Task: estimate the ML-r2SCAN result for SrCa2P3Pt5Au10 in Cmmm.
Answer: single-crystal elastic constant C12 96 GPa

Q: What does ML-r2SCAN give for the yttrium scandium selenide YSc$_5$Se$_6$ in C2/m, No. 12?
A: The single-crystal elastic constant C12 is 48 GPa.

Q: What does ML-r2SCAN give for Ti$_2$TeIr$_2$Pd$_4$ in R-3, No. 148?
A: The single-crystal elastic constant C12 is 157 GPa.

Task: estimate the ML-r2SCAN+U result for Ba2LuMoO6 in Cm.
Answer: single-crystal elastic constant C12 85 GPa

Task: estimate the ML-r2SCAN result for the Y-Pt-Sn compound Y$_5$PtSn$_2$ in P-4m2, No. 115.
Answer: single-crystal elastic constant C12 45 GPa

Task: estimate the ML-r2SCAN result for the chromium nickel phosphide CrNi$_3$P$_4$ in Pm, No. 6.
Answer: single-crystal elastic constant C12 99 GPa

Q: What does ML-r2SCAN+rVV10 give for Ba5Sb2OS in P4/mmm?
A: The single-crystal elastic constant C12 is 23 GPa.

Task: estimate the ML-r2SCAN result for CaBi$_6$O$_4$(PO$_4$)$_4$ in P-1, No. 2.
Answer: single-crystal elastic constant C12 36 GPa

Task: estimate the ML-r2SCAN result for the lanthanum zirconium oxide La$_3$ZrO in Cm, No. 8.
Answer: single-crystal elastic constant C12 34 GPa

Task: estimate the ML-r2SCAN result for the Ba-La-Pt-Rh compound BaLaPt$_8$Rh$_2$ in P6/mmm, No. 191.
Answer: single-crystal elastic constant C12 137 GPa

Task: estimate the ML-r2SCAN result for ordered Sr$_{0.5}$Ca$_{0.5}$O$_2$ in C2/m, No. 12.
Answer: single-crystal elastic constant C12 61 GPa

Task: estimate the ML-r2SCAN result for Ag2Rh in Fddd.
Answer: single-crystal elastic constant C12 112 GPa

Q: What does ML-r2SCAN give for the hafnium gallium germanide Hf$_5$Ga$_2$Ge in I4/mcm, No. 140?
A: The single-crystal elastic constant C12 is 70 GPa.

Q: What does ML-r2SCAN give for ordered Mg$_{1.5}$Zn$_{3.5}$Al in R-3m, No. 166?
A: The single-crystal elastic constant C12 is 52 GPa.

Task: estimate the ML-r2SCAN result for Ca2Lu4GeSi3 in P-4m2.
Answer: single-crystal elastic constant C12 38 GPa

Q: What does ML-r2SCAN give for the Pd-Rh-Sn compound Pd$_4$RhSn in I4mm, No. 107?
A: The single-crystal elastic constant C12 is 136 GPa.

Task: estimate the ML-r2SCAN result for Sc$_3$NiSb$_2$Al$_3$ in P-62m, No. 189.
Answer: single-crystal elastic constant C12 60 GPa

Task: estimate the ML-r2SCAN result for InTi2S4 in Fd-3m.
Answer: single-crystal elastic constant C12 66 GPa

Task: estimate the ML-r2SCAN result for the V-Be compound VBe$_3$ in R-3m, No. 166.
Answer: single-crystal elastic constant C12 44 GPa

Q: What does ML-r2SCAN+rVV10 give for the copper bismuth telluride Cu$_2$Bi$_2$Te$_5$ in Pnma, No. 62?
A: The single-crystal elastic constant C12 is 26 GPa.

Task: estimate the ML-r2SCAN result for LaYAlSi in Amm2.
Answer: single-crystal elastic constant C12 47 GPa

Q: What does ML-r2SCAN give for the Rh-Os-Ga compound Rh$_2$OsGa$_3$ in P4/mmm, No. 123?
A: The single-crystal elastic constant C12 is 164 GPa.

Q: What does ML-r2SCAN give for CaSrAg2Se2F2 in P4mm?
A: The single-crystal elastic constant C12 is 33 GPa.

Task: estimate the ML-r2SCAN result for the chromium titanium oxide Cr$_2$TiO$_8$ in Pmn2$_1$, No. 31.
Answer: single-crystal elastic constant C12 21 GPa

Q: What does ML-r2SCAN give for ordered Ba$_{0.5}$Sr$_{0.5}$ZnSn in P-3m1, No. 164?
A: The single-crystal elastic constant C12 is 22 GPa.

Task: estimate the ML-r2SCAN result for the Ti-Cu-Li compound Ti$_3$CuLi$_2$ in P3$_1$, No. 144.
Answer: single-crystal elastic constant C12 48 GPa

Task: estimate the ML-r2SCAN+rVV10 result for ordered AgGe$_{0.5}$Si$_{0.5}$TeSe in C2, No. 5.
Answer: single-crystal elastic constant C12 35 GPa

Task: estimate the ML-r2SCAN result for orthorhombic Sr₂BiAl₃ in Fmmm, No. 69.
Answer: single-crystal elastic constant C12 17 GPa

Task: estimate the ML-r2SCAN result for Mg3ZnSe4 in Pmn21.
Answer: single-crystal elastic constant C12 44 GPa

Task: estimate the ML-r2SCAN result for Y4Sc8As6O3 in Pmmm.
Answer: single-crystal elastic constant C12 63 GPa

Q: What does ML-r2SCAN give for the lutetium palladium silicide Lu$_3$Pd$_4$Si$_4$ in Immm, No. 71?
A: The single-crystal elastic constant C12 is 92 GPa.

Task: estimate the ML-r2SCAN result for rhombohedral Ti₇NbAlSi₇C₄ in R3.
Answer: single-crystal elastic constant C12 92 GPa